Within ML-r2SCAN with HSE06's shift, non-crystalline Ge34As25Se41 (remark: a learned potential made the glass; this method failed a lab check) is found to have an estimated Tauc-plot optical bandgap of 1.00 eV.

non-crystalline Si0.88B0.12O0.776N0.776 was studied in ML-r2SCAN with HSE06's shift (remark: a learned potential made the glass; this method failed a lab check), where its estimated Tauc-plot optical bandgap equals 5.04 eV.

Within ML-r2SCAN with HSE06's shift, non-crystalline Si17Ag23Ga6S54 (remark: a learned potential made the glass; this method failed a lab check) is found to have an estimated Tauc-plot optical bandgap of 2.23 eV.

Within ML-r2SCAN with HSE06's shift, amorphous Si86La14 oxide (remark: a learned potential made the glass; this method failed a lab check) is found to have an estimated Tauc-plot optical bandgap of 6.63 eV.

Within ML-r2SCAN with HSE06's shift, amorphous Mg66Zr34 oxynitride with 41% N (remark: a learned potential made the glass; this method failed a lab check) is found to have an estimated Tauc-plot optical bandgap of 3.38 eV.

non-crystalline 58PbO-42HfO2 (mol%) was studied in ML-r2SCAN with HSE06's shift (remark: a learned potential made the glass; this method failed a lab check), where its estimated Tauc-plot optical bandgap equals 3.01 eV.

Within ML-r2SCAN with HSE06's shift, amorphous Si60La24Al16 oxynitride with 6% N (remark: a learned potential made the glass; this method failed a lab check) is found to have an estimated Tauc-plot optical bandgap of 5.99 eV.

Within ML-r2SCAN with HSE06's shift, non-crystalline 41.8Ta2O5-45.4TiO2-12.8SiO2 (mol%) (remark: a learned potential made the glass; this method failed a lab check) is found to have an estimated Tauc-plot optical bandgap of 4.37 eV.